According to ML-r2SCAN meta-GGA, WLaInO<sub>6</sub> (P-31c, no. 163) has a splitting of the top two valence bands of 0.002 eV.
According to ML-r2SCAN+rVV10 with HSE06 band edges, R-3c TeO3(01-12) on Pm-3m Sr3BiN(100) has an electron barrier from Sr<sub>3</sub>BiN into TeO<sub>3</sub> of -0.77 eV.